NbZn$_3$ contact on In$_2$AsP(001) / ML-r2SCAN with HSE06 band edges (remark: this method failed a lab check) / Schottky barrier to the conduction band -0.04 eV
WB contact on AlN(0001) / ML-r2SCAN with HSE06 band edges (remark: this method failed a lab check) / Schottky barrier to the conduction band 2.82 eV